Estimates from a network trained on simulations for possibly hypothetical materials (not simulated directly)

Formula  Space group  Case  Theory  Ionization potential (IP) [eV]
Ag2MgSiSe4  No. 70  (100) facet, from the bulk band edges  ML-DFT (r2SCAN)  5.72
MgSrF5  C2/c  (11-2) surface, from the bulk band edges  ML-r2SCAN+U  8.71
CsCd2Cl5  No. 140  (102) facet, from the bulk band edges  ML-r2SCAN+rVV10  7.35
Rb3Bi2Br9  No. 165  (10-14) facet, from the bulk band edges  ML-hybrid DFT (HSE06)  6.67